Learned estimates of DFT results for known or invented materials:

We ran ML-r2SCAN meta-GGA on CaPt4As6 (space group C2/c) and found that its me* is 0.26 m_e.
When WIr3 in contact with GaAs (110) is calculated with ML-r2SCAN meta-GGA, the specific interface energy γi is 1.4 J m⁻².
When LiCoO2 (space group Pnma) is calculated with ML-r2SCAN meta-GGA, the r2SCAN electronic dielectric constant is 6.5.
When Si13C (space group Ia-3d) is calculated with ML-r2SCAN meta-GGA, the hole effective mass mp* is 0.4 m_e.
When Sr2In3Ga (space group Pmm2) is calculated with ML-r2SCAN meta-GGA, the estimated electronic band gap is 0.0 eV.
When a SrSnO3/YGaxLu1−xO3 (x = 0.75) heterostructure grown on AgTa0.25Sb0.75O3(001) is calculated with an ML model of a dielectric-dependent hybrid + SOC (remark: this method failed a lab check), the Ec(YGa0.75Lu0.25O3) - Ec(SrSnO3) is 2.4 eV.
We ran ML-r2SCAN+rVV10 with HSE06 band edges on a fcc Ag (111)/rhombohedral KLaO2 (10-14) Schottky contact, lattice match 2 (remark: this method failed a lab check) and found that its Ec − EF at the interface is 2.8 eV.
When LuAl4Si4PO18 (100) (space group I4_1/amd) is calculated with an ML model of the study of adsorption in HSE06 (starting from r2SCAN's structures), the adsorption energy E_ads of H at the HSE06 level is 0.4 eV.
We ran ML-r2SCAN meta-GGA on Ca12ScMn6O21 (space group P-62m) (temperature: 300) and found that its average LTC at 300 K excluding isotope scattering, from r2SCAN Boltzmann transport calculations is 4 W/mK.
We ran ML-r2SCAN meta-GGA on KF (space group Fm-3m) and found that its εs is 5.5.
When zinc-blende BeTe (110)/rhombohedral RbDyO2 (0001) is calculated with ML-r2SCAN+rVV10 with HSE06 band edges (remark: 4f levels left out), the Ev(BeTe) - Ev(RbDyO2) is -1.2 eV.
When La8Ag8BiAs3 (space group I4/mmm) is calculated with ML-r2SCAN meta-GGA, the estimated electronic band gap is 0.0 eV.
We ran ML-r2SCAN+rVV10 with HSE06 band edges on 1L-BiOCl/Ta (100) (remark: this method failed a lab check) and found that its Ec − EF at the interface is -0.6 eV.
When the (001) surface of BaCu2Se2 (space group Pnma) (from the bulk band edges) is calculated with ML-r2SCAN meta-GGA, the VBM depth below vacuum is 3.7 eV.
We ran ML-r2SCAN+rVV10 with HSE06 band edges on monoclinic ZrS3 (001)/hexagonal ZnO (10-10), lattice match 4 and found that its Ev(ZrS3) - Ev(ZnO) is -0.2 eV.
We ran ML-r2SCAN meta-GGA on glassy Si-Sc-Y-O (cation ratio Si:Sc:Y = 47:31:22) (remark: a learned potential made the glass) and found that its energy of formation is -3.3 eV atom⁻¹.
When C12H23SSe (space group P-1) is calculated with ML-r2SCAN+rVV10, the me* is 3 m_e.
When Cl on O's site in Au2O3 (space group Pnma) is calculated with ML-r2SCAN with HSE06 band edges (remark: further charges may be stable), the (+/0) CTL above the VBM is 1.7 eV.
We ran ML-HSE06 + SOC on a Si1−xGex (x = 0.4375)/Si1−xGex (x = 0.5) heterostructure grown on Si0.9375Ge0.0625(001) (remark: this method failed a lab check) and found that its Ev(Si0.5625Ge0.4375) - Ev(Si0.5Ge0.5) is -0.1 eV.
When Li4HfS4 (space group Pnma) is calculated with ML-HSE06 hybrid DFT, the estimated electronic band gap is 4.3 eV.
We ran ML-r2SCAN with HSE06's shift on amorphous Ta81Li19 oxide (remark: a learned potential made the glass; this method failed a lab check) and found that its estimated Tauc gap is 4.7 eV.
When HgZn3Se4 (space group P-43m) is calculated with ML-HSE06 with spin-orbit coupling, the estimated electronic band gap is 1.5 eV.
We ran ML-HSE06 hybrid DFT on Si2Ge2Bi2O11 (space group P-1) and found that its estimated electronic band gap is 5.1 eV.
When glassy Zr39.8O21.7N38.6 is calculated with ML-r2SCAN+rVV10 (remark: a learned potential made the glass), the density ρ is 5.6 g/cm^3.
We ran ML-r2SCAN meta-GGA on Li2ThGe2 (space group P4/nmm) and found that its compression modulus is 66 GPa.
We ran ML-r2SCAN+rVV10 with HSE06 band edges on Co (0001)/Si3N4 (10−10) (α-silicon nitride structure) and found that its Ec − EF at the interface is 4.0 eV.
We ran ML-r2SCAN+rVV10 with HSE06 band edges on a hexagonal Ru (0001)/monoclinic As2Te3 (100) Schottky contact (remark: this method failed a lab check) and found that its Ec − EF at the interface is 0.2 eV.
When the neutral N vacancy in Mo6PtCr3N2 (space group R32) (N-rich growth conditions) is calculated with ML-r2SCAN meta-GGA, the formation energy is 2.4 eV.
When niobium oxyphosphate (space group Cc) is calculated with ML-r2SCAN meta-GGA, the optical dielectric constant is 3.7.
When a CaZrxSn1−xO3 (x = 0.75)/K0.5Na0.5Ta0.25Nb0.75O3 heterostructure grown on SrSnO3(001) is calculated with an ML model of a dielectric-dependent hybrid + SOC (remark: this method failed a lab check), the Ec(K0.5Na0.5Ta0.25Nb0.75O3) - Ec(CaZr0.75Sn0.25O3) is -2.7 eV.
When glassy (Si0.61Ti0.39)O2 is calculated with ML-r2SCAN meta-GGA (remark: a learned potential made the glass), the zero-frequency dielectric constant is 7.4.
When glassy Ga-Y-Ti-O (cation ratio Ga:Y:Ti = 52:42:6) is calculated with an ML model of a learned potential, the density ρ is 4.7 g/cm^3.